Estimated by a model fitted to DFT

Within estimated r2SCAN+rVV10, Pd$_{2}$B(010) [Pnnm] deposited on Mo$_{5}$Si$_{3}$(100) [I4/mcm] is found to have a separation work of 3.66 J/m².

La(111) in contact with Si$_{3}$N$_{4}$(10$\bar{1}$0) (α-silicon nitride type) was studied in estimated r2SCAN+rVV10 (remark: this method failed its lab check), where its ideal work of separation (W$_{sep}$) equals 3.4 J/m².

Ir(110) [Fm$\bar{3}$m] deposited on GdTaO$_{4}$(001) [P2/c] was studied in estimated r2SCAN+rVV10 (remark: this method failed a lab check: work of separation), where its separation work equals 1.83 J/m².

Fm-3m Rh(110) on Cmcm ZrGe2(021) was studied in estimated r2SCAN+rVV10, where its separation work equals 4.21 J/m².

IrO$_{2}$(110) [P4$_{2}$/mnm] deposited on Mo$_{3}$Si(100) [Pm$\bar{3}$n] was studied in estimated r2SCAN+rVV10, where its separation work equals 3.43 J/m².

Within estimated r2SCAN+rVV10, Nb$_{3}$Sn(111) [Pm$\bar{3}$n] deposited on Ge$_{2}$Sb$_{2}$Te$_{5}$(0001) [P$\bar{3}$m1] (remark: this method failed a lab check: work of separation) is found to have a separation work of 2.3 J/m².

C2/c Nb2O5(100) on R-3c Fe2O3(01-12) was studied in estimated r2SCAN+rVV10, where its separation work equals 2.39 J/m².

BaPbO$_{3}$(110) [Imma] deposited on CuAlTe$_{2}$(103) [I$\bar{4}$2d] was studied in estimated r2SCAN+rVV10, where its separation work equals 1.41 J/m².

Within estimated r2SCAN+rVV10, Pm-3m Cu3Au(111) on I4/mmm NbPd3(101) is found to have a separation work of 3.55 J/m².

TaSi$_{2}$(0001) [P6$_{4}$22] deposited on Ni$_{3}$S$_{2}$(01$\bar{1}$2) [R32] was studied in estimated r2SCAN+rVV10, where its separation work equals 3.56 J/m².

Within estimated r2SCAN+rVV10, Ni$_{2}$Si(100) [Pnma] deposited on W$_{5}$Si$_{3}$(110) [I4/mcm] is found to have a separation work of 4.7 J/m².

Pm-3m TbHg(110) on P4/nmm NdSF(001) was studied in estimated r2SCAN+rVV10 (remark: this method failed a lab check: work of separation), where its separation work equals 1.66 J/m².